Estimates for ideal, clean interfaces

I41/amd YSi2(103) on P63/mmc Zn(0001)
functional: ML-predicted r2SCAN+rVV10
work of separation W_sep: 1.23 J/m^2

P4/mcc TaTe4(110) on P4/mbm Hf3Ge2(100)
functional: ML-predicted r2SCAN+rVV10
work of separation W_sep: 2.01 J/m^2

P63/mmc Re(10-11) on P42/mnm TaO2(101)
functional: ML-predicted r2SCAN+rVV10
work of separation W_sep: 3.84 J/m^2

YSe (100) (Fm3̄m) with a NiS (112̄0) (R3m) overlayer
functional: ML-predicted r2SCAN+rVV10
work of separation W_sep: 1.93 J/m^2

Pbcn Mo2C(111) on P4/mmm NbRu(101)
functional: ML-predicted r2SCAN+rVV10
work of separation W_sep: 4.63 J/m^2

YN (100) (Fm3̄m) with a RbO (013) (Immm) overlayer
functional: ML-predicted r2SCAN+rVV10
work of separation W_sep: 0.23 J/m^2

Sn (100) deposited on CaWO₄ (112)
functional: ML-predicted r2SCAN+rVV10
remark: this method failed a lab check: a work of adhesion's change between two substrates
work of separation W_sep: 0.45 J/m^2

VB (010) (Cmcm) with a SmRh (110) (Pm3̄m) overlayer
functional: ML-predicted r2SCAN+rVV10
work of separation W_sep: 3.95 J/m^2

Y(0001) on SiC(11−20) (4H structure)
functional: ML-predicted r2SCAN+rVV10
remark: this method failed its lab check
work of separation W_sep: 3.34 J/m^2

BaSb₂O₆ (101̄2) (P3̄1m) with a TiAl₃ (001) (I4/mmm) overlayer
functional: ML-predicted r2SCAN+rVV10
remark: this method failed a lab check: work of separation
work of separation W_sep: 2.43 J/m^2

RbErS₂ (101̄4) (R3̄m) with a Zr₅Al₃C (101̄1) (P6₃/mcm) overlayer
functional: ML-predicted r2SCAN+rVV10
remark: this method failed a lab check: work of separation
work of separation W_sep: 1.26 J/m^2

Ir (001) deposited on MoSi₂ (110)
functional: ML-predicted r2SCAN+rVV10
remark: this method has passed no lab check, and failed one on pairs that react
work of separation W_sep: 5.3 J/m^2